Estimates, from a fitted model

# ML-estimated static relative permittivity; ML-estimated bulk modulus B [GPa]; ML-estimated volume per atom [Å³/atom]; ML-estimated Youngs modulus [GPa]
TmIr₀.₁₅Ti₀.₈₅TaO₆ is 27.8 170 11.8 195
Ca4PrB3S10 is 11.2 48.8 22 59
Cd₄Ta₂Sc₄Ba₂O₁₇ is 32.2 145 13.2 172
Nd₂Se₃O₁₂ is 9.6 63 14.5 71
EuCN is 10.6 55 17.6 65
praseodymium orthotantalate is 21.6 156 13.4 178
MoF₂ [Pbca] is 6.9 56 13.9 58
Cd₀.₇₇Mg₀.₂₃O is 16.0 147 12.2 149
Re₃Fe₃NaS₁₃ is 14.7 55 19.2 72
Fe1.2Zr1.8O4 is 17.2 156 12.2 164
Sc₀.₅₁Al₀.₄₉N is 20.2 178 11.0 286
MgN is 11.5 106 11.3 189
AuRuCl₆ is 7.2 14.6 25 19.4
LiCsH₄S₂P₂O₆ is 6.1 19.1 14.7 26.3
Ba5Nb2Sb2O15 is 24.0 109 14.6 164
KBr0.35I0.65 is 4.97 13.4 41 16.1
La₀.₆₃Sc₀.₃₇VO₄ is 14.2 111 13.6 109
FeTeMoSe6 is 15.1 27.6 24 36.1
Fe₃ErCd₄O₁₀ is 20.9 163 12.2 142
Sr8ZnW5O24 is 23.3 110 12.9 136
GdSO₄ is 9.6 90 12.7 103
Gd₄Cl₆O is 10.7 44.8 24 53
Ru0.85Fe0.15S1.96 is 17.0 181 14.7 286
Cr₂ScKH₄O₁₀ is 7.6 33.1 12.3 45.2
ScH₇CAs₂NO₈ [P2/c] is 6.4 26.8 10.8 33.4
Mg0.53Fe0.47O is 12.7 157 9.8 205
CoMnYTbO₆ is 16.6 175 11.2 193
CsAg4Se3 is 14.3 34.5 25 30.3
GaV₂YO₈ is 11.9 136 12.3 136
Ag3BrN2O6 is 7.6 30.3 14.9 21.9
TiGaO₃ is 14.7 190 10.3 211
As₂SnO₄ is 12.9 31.7 15.9 47.8